Task: estimate the ML-r2SCAN+rVV10 with HSE06 band edges result for Ba on Ca's site in Ca2BiF (space group P21/c) (remark: further charges may be stable).
Answer: transition level above valence band (+1/0) 0.01 eV